Within ML-DFT-r2SCAN, Fe3Co3P4 (space group No. 8) is found to have a B_0 of 184 GPa.

Within ML-r2SCAN+rVV10, Cd2InPN4 (space group I-4) is found to have a modulus of rigidity (G) of 65 GPa.

Co5Al2SiB2 (space group No. 2) was studied in ML-DFT-r2SCAN, where its modulus of rigidity (G) equals 119 GPa.

Within ML-r2SCAN+rVV10 with HSE06 band edges, tetragonal Ga2Te5(100) on tetragonal SnO2(100) is found to have a valence band offset E_v(film) − E_v(substrate) of 2.71 eV.

sodium lead hafnium oxide glass (Na0.5Pb0.3Hf0.2O0.95) was studied in ML-r2SCAN+rVV10 (remark: a learned potential made the glass), where its energy of formation from the elements equals -2.28 eV atom⁻¹.

Li3U6ZnCo3O25 (space group No. 2) was studied in ML-r2SCAN+U, where its estimated bandgap equals 1.73 eV.

Within ML-DFT-r2SCAN, SiO2/HfO2 (amorphous, oxide dipole layer with Ce/Sm = 50/50) (remark: a learned potential made the glass; this method failed a lab check; the HfO2 is largely crystalline) is found to have a threshold-voltage change (ΔV_TH) of -0.480 V.

Ge(100) with an AuPb2 overlayer was studied in ML-r2SCAN with HSE06 band edges (remark: this method failed a lab check), where its n-SBH equals 0.67 eV.

Within ML-HSE06 + SOC, In0.6875Al0.3125P/In0.375Al0.5625Ga0.0625As on InP(001) (remark: this method failed a lab check) is found to have a conduction band offset E_c(second layer) − E_c(first layer) of -0.12 eV.

Within ML-DFT-HSE06, the point defect Fe_Ga in silver gallium germanium sulfide (space group No. 82) (remark: further charges may be stable) is found to have an acceptor ionization energy (0/-1) of 1.40 eV.

Within ML-r2SCAN+rVV10, Ir(111) on Mo2N(101) (anti-anatase structure) (remark: this method failed a lab check) is found to have an ideal work of separation of 4.06 J m⁻².

A (111) slab of TiPoO4 (space group No. 15) (from the bulk band edges) was studied in ML-DFT-HSE06, where its ionization potential (IP) equals 7.12 eV.

Y2H11C8N3 (space group Pbca) was studied in ML-r2SCAN+rVV10, where its effective hole mass equals 2.65 m₀.

The Ba–Bi antisite pair in Ba2BiFeS5 (space group No. 62) (charge: 0) was studied in ML-r2SCAN+rVV10, where its total energy change on exchanging the positions of two nearby atoms equals 1.41 eV.

The point defect V_F[0] in BaMgAg2F11 (space group No. 5) (F-rich) was studied in ML-DFT-r2SCAN, where its defect formation enthalpy ΔH_f equals 1.17 eV.

Within ML-RPBE, a (0001) slab of Mg4RhPt2Au (space group No. 166) is found to have a DFT (RPBE) adsorption energy for C* of 3.46 eV.